- Pt(001) on a BaO-ended BaTiO3(001) (cubic perovskite type) substrate: ML-r2SCAN+rVV10 (remark: this method failed a lab check) equilibrium wetting angle θeq 127 °
- Be(0001) on MgTiO3(0001) (ilmenite structure): ML-r2SCAN+rVV10 (remark: this method failed a lab check) equilibrium wetting angle θeq 129 °
- Al3Sc(111) on an IrO2(101) (rutile type) substrate: ML-r2SCAN+rVV10 (remark: this method failed a lab check) equilibrium wetting angle θeq 0 °
- Pd(111) on a Li3PO4(110) (lithiophosphate type) substrate: ML-r2SCAN+rVV10 (remark: this method failed a lab check) equilibrium wetting angle θeq 131 °
- Pt(001) on V-ended V2AlC(0001) (211 MAX structure): ML-r2SCAN+rVV10 (remark: this method failed a lab check) equilibrium wetting angle θeq 0 °
- Pd(111) on a K-ended KMgF3(001) (cubic perovskite type) substrate: ML-r2SCAN+rVV10 (remark: this method failed a lab check) equilibrium wetting angle θeq 140 °
- Ir(001) on VB(111) (CrB structure): ML-r2SCAN+rVV10 (remark: this method failed a lab check) equilibrium wetting angle θeq 48 °
- Zn(0001) on a HfO2(101) (tetragonal zirconia structure) substrate: ML-r2SCAN+rVV10 (remark: this method failed a lab check) equilibrium wetting angle θeq 89 °
- TiAl(101) on an Al-ended AlB2(0001) (aluminium diboride type) substrate: ML-r2SCAN+rVV10 (remark: this method failed a lab check) equilibrium wetting angle θeq 55 °
- TiAl(101) on a Ta2C(0001) (anti-CdI2 type) substrate: ML-r2SCAN+rVV10 (remark: this method failed a lab check) equilibrium wetting angle θeq 0 °
- Ir(111) on a W2C(101) (ζ-Fe2N type) substrate: ML-r2SCAN+rVV10 (remark: this method failed a lab check) equilibrium wetting angle θeq 55 °
- Ag(111) on La2SiO5(−101) (X1 oxyorthosilicate structure): ML-r2SCAN+rVV10 (remark: this method failed a lab check) equilibrium wetting angle θeq 116 °